InSe (0001) (P-6m2) on orthorhombic Cs<sub>2</sub>P<sub>3</sub> (111) | ML-r2SCAN+rVV10 with HSE06 band edges | valence offset (film less substrate): -1.18 eV
Pca21 PtGeSe(010) on Fd-3m Si(110), fit 2 | ML-r2SCAN+rVV10 with HSE06 band edges | valence offset (film less substrate): -0.19 eV
R-3m CuAlO2(01-12) on P-3m1 Pd3P2S8(0001) | ML-r2SCAN+rVV10 with HSE06 band edges | valence offset (film less substrate): 1.24 eV
Pa-3 MgSe2(100) on Pm-3m SrTiO3(100) | ML-r2SCAN+rVV10 with HSE06 band edges | valence offset (film less substrate): 2.06 eV
trigonal MgBr<sub>2</sub> (0001) on tetragonal BaTe<sub>3</sub> (001) | ML-r2SCAN+rVV10 with HSE06 band edges | valence offset (film less substrate): -1.74 eV
cubic CdSe (110) on tetragonal HfSiO<sub>4</sub> (110) | ML-r2SCAN+rVV10 with HSE06 band edges | valence offset (film less substrate): 3.22 eV
Pm-3m BaSnO3(100) on Cmce KO(010) | ML-r2SCAN+rVV10 with HSE06 band edges | valence offset (film less substrate): -1.01 eV
Pnma SrSnO3(010) on P-3m1 CaCd2Sb2(10-11) | ML-r2SCAN+rVV10 with HSE06 band edges | valence offset (film less substrate): -3.48 eV
P-4m2 InGaP2(100) [zincblende (110)] on Cmce Ba5Sb4(100) | ML-r2SCAN+rVV10 with HSE06 band edges | valence offset (film less substrate): -0.46 eV
hexagonal CdS (10-10) on tetragonal CuInSe<sub>2</sub> (101), coincidence cell 2 | ML-r2SCAN+rVV10 with HSE06 band edges | valence offset (film less substrate): -1.02 eV
Pnma SrCO3(101) on R-3c Al2O3(0001), fit 2 | ML-r2SCAN+rVV10 with HSE06 band edges | valence offset (film less substrate): 0.00 eV
Pm-3m KMgH3(110) on P63/mmc BN(0001) | ML-r2SCAN+rVV10 with HSE06 band edges | valence offset (film less substrate): 0.67 eV
C2/c ZnSiO3(100) on P21/c NdSe2(100) | ML-r2SCAN+rVV10 with HSE06 band edges (remark: 4f levels left out) | valence offset (film less substrate): -3.10 eV
Pnma SrTa2O6(100) on P3121 Te(10-10), fit 2 | ML-r2SCAN+rVV10 with HSE06 band edges | valence offset (film less substrate): -3.36 eV
cubic PbSe (100) on cubic CsPbCl<sub>3</sub> (110) | ML-r2SCAN+rVV10 with HSE06 band edges | valence offset (film less substrate): 0.76 eV
P4/nmm LaCuOSe(102) on F-43m BN(100) | ML-r2SCAN+rVV10 with HSE06 band edges | valence offset (film less substrate): 0.75 eV
Fm-3m NaCl(100) on P-3m1 CaMg2N2(0001) | ML-r2SCAN+rVV10 with HSE06 band edges | valence offset (film less substrate): -4.23 eV
P-3m1 Pr2O2S(0001) on R-3m RbLaO2(10-11), fit 2 | ML-r2SCAN+rVV10 with HSE06 band edges (remark: 4f levels left out) | valence offset (film less substrate): 0.59 eV
monoclinic Ta<sub>2</sub>O<sub>5</sub> (110) on tetragonal AgAlS<sub>2</sub> (101) | ML-r2SCAN+rVV10 with HSE06 band edges | valence offset (film less substrate): -2.38 eV
monoclinic XeF<sub>3</sub> (010) on cubic GeTe (100) | ML-r2SCAN+rVV10 with HSE06 band edges | valence offset (film less substrate): -3.28 eV
cubic K<sub>2</sub>Pt (111) on tetragonal ZnSiAs<sub>2</sub> (101) | ML-r2SCAN+rVV10 with HSE06 band edges | valence offset (film less substrate): -0.17 eV
cubic BP (110) on orthorhombic GeAsSe (001) | ML-r2SCAN+rVV10 with HSE06 band edges | valence offset (film less substrate): 0.39 eV
P-3m1 SnS2(0001) on C2/m SrBi2O4(100) | ML-r2SCAN+rVV10 with HSE06 band edges | valence offset (film less substrate): -1.37 eV
cubic ZnS (110) on tetragonal AlGaAs<sub>2</sub> (001) [zincblende (100)] | ML-r2SCAN+rVV10 with HSE06 band edges | valence offset (film less substrate): -1.30 eV